Machine-learning estimates for known or invented materials

Calculations on amorphous Be0.9Hf0.1O1.1 on 4H-SiC with ML-r2SCAN with hybrid band edges (remark: a learned potential made the glass; this method failed a lab check) yield an electron injection barrier of 1.8 eV.
Calculations on the Si₃Ge–a-HfTiO₄ interface with ML-r2SCAN with hybrid band edges (remark: a learned potential made the glass; this method failed a lab check) yield an electron injection barrier of 0.8 eV.
Calculations on the GaP–a-La₀.₇Si₀.₃O₁.₆₅ interface with ML-r2SCAN with hybrid band edges (remark: a learned potential made the glass; this method failed a lab check) yield an electron injection barrier of 1.9 eV.
With ML-r2SCAN with hybrid band edges, we obtain for the Si–a-In₀.₅Ta₀.₅O₁.₇₁N₀.₁₉ interface (remark: a learned potential made the glass; this method failed a lab check) an electron injection barrier of 0.1 eV.